Estimates, from a fitted model

For each compound: ML-estimated fusion temperature [K]; ML-estimated thermal conductivity κ [W/(m K)]; ML-estimated enthalpy of formation [eV atom⁻¹]; ML-estimated bulk modulus [gigapascals]
Er2VSi8, 1599 14.9 -0.44 117
Ga2Ru5, 1707 11.7 -0.12 247
Rb2Na5Mn2SbCl14, 691 0.59 -1.79 20.8
TcRh, 2268 79 -0.15 286
SnBa4S6, 1598 0.80 -1.92 39.7
CsZr3, 1308 10.1 0.03 25.8
HfSi6, 1337 18.7 -0.19 114
Li2TeBr6, 675 0.55 -1.01 17.0